InP/In0.0625Al0.9375As0.5625Sb0.4375 heterojunction, coherently strained to (001)-oriented GaSb
functional: ML-HSE06 + spin-orbit coupling
estimated energy gap of InP: 0.9 eV

In0.75Ga0.25As0.4375P0.5625/Cd0.4375Mg0.5625S0.25Se0.75 heterojunction, coherently strained to (001)-oriented ZnTe
functional: ML-HSE06 + spin-orbit coupling
estimated energy gap of In0.75Ga0.25As0.4375P0.5625: 0.7 eV

Ge/InP heterojunction, coherently strained to (001)-oriented Si
functional: ML-HSE06 + spin-orbit coupling
estimated energy gap of Ge: 0.53 eV

In0.125Ga0.875As/In0.5625Al0.4375P heterojunction, coherently strained to (001)-oriented InP
functional: ML-HSE06 + spin-orbit coupling
estimated energy gap of In0.125Ga0.875As: 0.6 eV

InAs/Hg0.25Zn0.75Te on GaSb(110)
functional: ML-HSE06 + spin-orbit coupling
estimated energy gap of InAs: 0.25 eV

In0.1875Ga0.8125As0.0625Sb0.9375/Al0.25Ga0.75As0.5P0.5 heterojunction, coherently strained to (001)-oriented Si0.125Ge0.875
functional: ML-HSE06 + spin-orbit coupling
estimated energy gap of In0.1875Ga0.8125As0.0625Sb0.9375: 0.36 eV

Al0.75Ga0.25N/In0.0625Al0.9375N on GaN(0001)
functional: ML-HSE06 + spin-orbit coupling
estimated energy gap of Al0.75Ga0.25N: 4.5 eV

Zn0.6875Cd0.3125Se/GaAs heterojunction, coherently strained to (001)-oriented Si0.25Ge0.75
functional: ML-HSE06 + spin-orbit coupling
estimated energy gap of Zn0.6875Cd0.3125Se: 1.9 eV

InAs0.75P0.25/In0.6875Ga0.3125As0.4375Sb0.5625 on InAs0.5625P0.4375(001)
functional: ML-HSE06 + spin-orbit coupling
estimated energy gap of InAs0.75P0.25: 0.6 eV

In0.375Ga0.625P0.125Sb0.875/AlAs0.375Sb0.625 on GaSb(001)
functional: ML-HSE06 + spin-orbit coupling
estimated energy gap of In0.375Ga0.625P0.125Sb0.875: 0.39 eV

Al0.8125Ga0.1875As/Al0.9375Ga0.0625As0.9375Sb0.0625 heterojunction, coherently strained to (001)-oriented GaAs
functional: ML-HSE06 + spin-orbit coupling
estimated energy gap of Al0.8125Ga0.1875As: 2.0 eV

In0.3125Al0.6875As/InAs0.3125P0.6875 heterojunction, coherently strained to (001)-oriented InP
functional: ML-HSE06 + spin-orbit coupling
estimated energy gap of In0.3125Al0.6875As: 1.7 eV

Ge0.9375Sn0.0625/In0.75Ga0.25P on In0.375Al0.625As(001)
functional: ML-HSE06 + spin-orbit coupling
estimated energy gap of Ge0.9375Sn0.0625: 0.30 eV

In0.625Ga0.375As0.0625P0.9375/GaAs0.875P0.125 on GaAs(110)
functional: ML-HSE06 + spin-orbit coupling
estimated energy gap of In0.625Ga0.375As0.0625P0.9375: 1.7 eV

In0.875Ga0.125As0.25P0.75/InP heterojunction, coherently strained to (001)-oriented In0.875Al0.125As
functional: ML-HSE06 + spin-orbit coupling
estimated energy gap of In0.875Ga0.125As0.25P0.75: 0.8 eV

Cd0.4375Mg0.5625S/MgS heterojunction, coherently strained to (001)-oriented InP
functional: ML-HSE06 + spin-orbit coupling
estimated energy gap of Cd0.4375Mg0.5625S: 3.1 eV

GaAs0.875P0.125/In0.6875Al0.3125P on MgS0.6875Se0.3125(110)
functional: ML-HSE06 + spin-orbit coupling
estimated energy gap of GaAs0.875P0.125: 1.0 eV

In0.3125Ga0.6875P/In0.25Al0.1875Ga0.5625As heterojunction, coherently strained to (001)-oriented GaSb
functional: ML-HSE06 + spin-orbit coupling
estimated energy gap of In0.3125Ga0.6875P: 0.52 eV

GaAs0.5625Sb0.4375/In0.5Al0.5As0.875Sb0.125 heterojunction, coherently strained to (110)-oriented GaAs
functional: ML-HSE06 + spin-orbit coupling
estimated energy gap of GaAs0.5625Sb0.4375: 0.8 eV

In0.625Al0.375As/In0.4375Al0.375Ga0.1875As0.75Sb0.25 heterojunction, coherently strained to (001)-oriented InAs0.625P0.375
functional: ML-HSE06 + spin-orbit coupling
estimated energy gap of In0.625Al0.375As: 1.0 eV

In0.5625Ga0.4375As0.875P0.125/Cd0.0625Mg0.9375Se heterojunction, coherently strained to (001)-oriented InP
functional: ML-HSE06 + spin-orbit coupling
estimated energy gap of In0.5625Ga0.4375As0.875P0.125: 0.7 eV

In0.1875Ga0.8125As/Si heterojunction, coherently strained to (110)-oriented Si
functional: ML-HSE06 + spin-orbit coupling
estimated energy gap of In0.1875Ga0.8125As: 0.6 eV

GaAs/In0.75Ga0.25As0.3125P0.6875 heterojunction, coherently strained to (001)-oriented InP
functional: ML-HSE06 + spin-orbit coupling
estimated energy gap of GaAs: 0.7 eV

Al0.8125Ga0.1875P/In0.5625Al0.4375P on GaAs(001)
functional: ML-HSE06 + spin-orbit coupling
estimated energy gap of Al0.8125Ga0.1875P: 1.9 eV

Zn0.1875Cd0.8125Se/In0.375Al0.5625Ga0.0625As0.9375P0.0625 heterojunction, coherently strained to (001)-oriented InP
functional: ML-HSE06 + spin-orbit coupling
estimated energy gap of Zn0.1875Cd0.8125Se: 1.4 eV

Ge0.875Sn0.125/Hg0.3125Cd0.6875S0.875Se0.125 on Ge0.9Sn0.1(110)
functional: ML-HSE06 + spin-orbit coupling
estimated energy gap of Ge0.875Sn0.125: 0.27 eV

In0.25Al0.75As0.125P0.875/Al0.4375Ga0.5625As heterojunction, coherently strained to (001)-oriented GaAs
functional: ML-HSE06 + spin-orbit coupling
estimated energy gap of In0.25Al0.75As0.125P0.875: 2.0 eV

InAs/InSb heterojunction, coherently strained to (110)-oriented Ge
functional: ML-HSE06 + spin-orbit coupling
estimated energy gap of InAs: 0.33 eV

Al0.125Ga0.875As0.1875Sb0.8125/Hg0.25Cd0.75S heterojunction, coherently strained to (001)-oriented GaSb
functional: ML-HSE06 + spin-orbit coupling
estimated energy gap of Al0.125Ga0.875As0.1875Sb0.8125: 0.6 eV

GaAs/In0.4375Al0.3125Ga0.25As0.25P0.75 heterojunction, coherently strained to (001)-oriented GaAs
functional: ML-HSE06 + spin-orbit coupling
estimated energy gap of GaAs: 1.3 eV

In0.25Al0.75As0.9375P0.0625/In0.5Al0.5As0.625P0.375 heterojunction, coherently strained to (110)-oriented Si0.0625Ge0.9375
functional: ML-HSE06 + spin-orbit coupling
estimated energy gap of In0.25Al0.75As0.9375P0.0625: 1.6 eV

In0.1875Al0.8125As0.3125Sb0.6875/GaP0.1875Sb0.8125 heterojunction, coherently strained to (110)-oriented InP
functional: ML-HSE06 + spin-orbit coupling
estimated energy gap of In0.1875Al0.8125As0.3125Sb0.6875: 1.1 eV